Estimates, from a fitted model

# ML-estimated coefficient of thermal conductivity [W/(m K)]; ML-estimated atomic volume [Å^3]
TaAg5TeO4, 0.51 16.47
Fe₂.₉₂₅Ca₀.₀₆₈₉Sr₀.₀₁₂₁Mg₀.₀₆₉Al₁.₉Si₃O₁₂, 4.32 9.59
SiAg2S3, 0.274 21.0
Sr₄YbB₃O₁₀, 2.58 13.25
CsInSnS₃.₆O₀.₄, 0.83 30.2
Rb₃Bi₂I₆Cl₃, 0.236 40.8
Ca₀.₅Sr₀.₅F₂, 4.36 14.88
Ca₄GdAl₃O₁₀, 2.09 13.00
Li8SiSe6 (Pna21), 1.73 19.54
Sm₂Zr₂S₇, 1.06 21.6
AlCoO₃, 11.4 8.56
Tb2YTi3FeO12, 2.16 11.56
SrCu2P2, 17.3 17.07
NaSrF₃, 2.86 14.97
Rb₆PtO₄, 1.00 23.0
Zn0.06Hg0.94Se (F-43m), 1.02 27.9
Hg0.91Sn0.09Se, 0.56 27.7
In₁.₆₆₈Ga₀.₄₁₇S₃, 1.50 23.1
Cs₅Al₂Ag₃I₆Cl₈, 0.247 35.5
BaIn₂GeS₆ (R3), 0.84 24.8
Y₀.₃Zr₀.₇Pt₃, 17.6 16.37
Cs7Ba6PbCl21, 0.52 37.0
Zr₃Se₄Cl, 3.19 22.8
Ba₀.₉₉La₀.₀₁F₂.₀₀₁, 6.0 20.0